# Predictions of a model fitted to DFT for known or invented materials

| crystal | space group | functional | unscreened Drude plasma energy [eV] |
|---|---|---|---|
| Ca3Au4Sn4 | Immm | ML-r2SCAN | 4.2 |
| La2Ti3GaGe4 | P-3m1 | ML-r2SCAN | 2.2 |
| orthorhombic Ba3In2GeIr | Imm2, No. 44 | ML-r2SCAN | 2.3 |
| tetragonal DyPt2Si2 | P4/nmm, No. 129 | ML-r2SCAN | 5.1 |
| tetragonal MnPd5Zn4 | I-4m2, No. 119 | ML-r2SCAN | 4.9 |
| MoFeIr2 | Ama2 | ML-r2SCAN | 3.8 |
| tetragonal MnPd7Te2 | I4/mmm, No. 139 | ML-r2SCAN | 3.9 |
| tetragonal NiAuBi2 | P4/mmm, No. 123 | ML-r2SCAN | 6.0 |